Surrogate-model predictions

{"compound": "La2BiO2 (103) [I4/mmm]/TiSb2 (101) [I4/mcm] junction", "method": "surrogate r²SCAN+rVV10", "interface separation energy [J m-2]": 1.1}
{"compound": "MgSb2O6 (100) [P42/mnm]/BaS (100) [Fm-3m] junction", "method": "surrogate r²SCAN+rVV10", "interface separation energy [J m-2]": 0.9}
{"compound": "Li (110) [Im-3m]/La2O2Te (101) [I4/mmm] junction", "method": "surrogate r²SCAN+rVV10", "remark": "this method failed a lab check: work of separation", "interface separation energy [J m-2]": 0.8}
{"compound": "CrO2 (101) [P42/mnm]/NiCl2 (0001) [R-3m] junction", "method": "surrogate r²SCAN+rVV10", "remark": "this method failed a lab check: work of separation", "interface separation energy [J m-2]": 0.3}
{"compound": "LiI (110) [Fm-3m]/BN (110) [F-43m] junction", "method": "surrogate r²SCAN+rVV10", "interface separation energy [J m-2]": 0.4}
{"compound": "Ca4Sb2O (001) [I4/mmm]/Sr4P2O (001) [I4/mmm] junction", "method": "surrogate r²SCAN+rVV10", "interface separation energy [J m-2]": 1.2}
{"compound": "Ta3Al2C (100) [P4132]/Pd (100) [Fm-3m] junction", "method": "surrogate r²SCAN+rVV10", "interface separation energy [J m-2]": 4.9}
{"compound": "SrZnO2 (100) [Pnma]/CdF2 (111) [Fm-3m] junction", "method": "surrogate r²SCAN+rVV10", "interface separation energy [J m-2]": 0.8}
{"compound": "Pt (110) [Fm-3m]/Ti2N (110) [P42/mnm] junction", "method": "surrogate r²SCAN+rVV10", "interface separation energy [J m-2]": 6.8}
{"compound": "Im-3m Fe(100) on Fm-3m PbF2(110)", "method": "surrogate r²SCAN+rVV10", "remark": "this method failed a lab check: work of separation", "interface separation energy [J m-2]": 1.1}
{"compound": "LaYO3 (001) [Pnma]/ZnRh2O4 (110) [Fd-3m] junction", "method": "surrogate r²SCAN+rVV10", "interface separation energy [J m-2]": 2.8}
{"compound": "In (101) [I4/mmm]/NdBO3 (011) [Pnma] junction", "method": "surrogate r²SCAN+rVV10", "remark": "this method failed a lab check: work of separation", "interface separation energy [J m-2]": 0.6}
{"compound": "Pm-3m BaZrO3(100) on R-3m KBiS2(10-14)", "method": "surrogate r²SCAN+rVV10", "interface separation energy [J m-2]": 1.3}
{"compound": "Fd-3m Ge(110) on Pnma BiCuS2(001)", "method": "surrogate r²SCAN+rVV10", "interface separation energy [J m-2]": 0.7}
{"compound": "Ti (0001) [P63/mmc]/BaH2 (100) [Pnma] junction", "method": "surrogate r²SCAN+rVV10", "remark": "this method failed a lab check: work of separation", "interface separation energy [J m-2]": 1.9}
{"compound": "P6422 TaSi2(0001) on P63/mmc Sr(0001)", "method": "surrogate r²SCAN+rVV10", "interface separation energy [J m-2]": 2}
{"compound": "Pnna BiTaO4(010) on P21/m ZrS3(001)", "method": "surrogate r²SCAN+rVV10", "interface separation energy [J m-2]": 0.3}
{"compound": "Ti (0001) on top of Mg-terminated aluminium diboride-structured MgB2 (0001)", "method": "surrogate r²SCAN+rVV10", "remark": "this method has passed no lab check, and failed one on pairs that react", "work of interfacial separation per unit area [J m-2]": 2.7}
{"compound": "Pm-3m TmMg(100) on R-3m SrCN2(11-20)", "method": "surrogate r²SCAN+rVV10", "remark": "this method failed a lab check: work of separation", "interface separation energy [J m-2]": 1.2}
{"compound": "NiSb (10-11) [P63/mmc]/Ta3N5 (023) [Cmcm] junction", "method": "surrogate r²SCAN+rVV10", "remark": "this method failed a lab check: work of separation", "interface separation energy [J m-2]": 1.7}
{"compound": "Cu (111) on top of rutile-structured SnO2 (110)", "method": "surrogate r²SCAN+rVV10", "remark": "this method failed a lab check: a work of adhesion's change between two substrates", "work of interfacial separation per unit area [J m-2]": 1.7}
{"compound": "MoS2 (0001) [R3m]/BaSiO3 (001) [P212121] junction", "method": "surrogate r²SCAN+rVV10", "interface separation energy [J m-2]": 0.3}
{"compound": "NbFeSb (110) [F-43m]/CdS (11-20) [P63mc] junction", "method": "surrogate r²SCAN+rVV10", "interface separation energy [J m-2]": 1.5}
{"compound": "NbB (010) [Cmcm]/Ti6O (10-10) [P-31c] junction", "method": "surrogate r²SCAN+rVV10", "interface separation energy [J m-2]": 4.4}
{"compound": "LaNi2 (100) [Fd-3m]/Ra (110) [Im-3m] junction", "method": "surrogate r²SCAN+rVV10", "interface separation energy [J m-2]": 1.3}
{"compound": "Pm-3m LuPd(110) on I41md NbP(001)", "method": "surrogate r²SCAN+rVV10", "interface separation energy [J m-2]": 3.5}
{"compound": "Fm-3m Ag(100) on P63/mmc CuAlO2(10-10)", "method": "surrogate r²SCAN+rVV10", "remark": "this method failed a lab check: work of separation", "interface separation energy [J m-2]": 0.8}
{"compound": "Pt2Si3 (10-10) [P63/mmc]/Ta (110) [Im-3m] junction", "method": "surrogate r²SCAN+rVV10", "interface separation energy [J m-2]": 3.9}
{"compound": "Pb2O3 (10-1) [P21/c]/LaOBr (001) [P4/nmm] junction", "method": "surrogate r²SCAN+rVV10", "interface separation energy [J m-2]": 0.3}
{"compound": "InTaO4 (110) [P2/c]/Cs2PtC2 (10-10) [P-3m1] junction", "method": "surrogate r²SCAN+rVV10", "interface separation energy [J m-2]": 0.9}
{"compound": "Pt2Si (101) [I4/mmm]/Ti8C5 (0001) [R-3m] junction", "method": "surrogate r²SCAN+rVV10", "interface separation energy [J m-2]": 4.4}
{"compound": "P63/mmc Hf2S(0001) on Fd-3m Si(111)", "method": "surrogate r²SCAN+rVV10", "remark": "this method failed a lab check: work of separation", "interface separation energy [J m-2]": 3.7}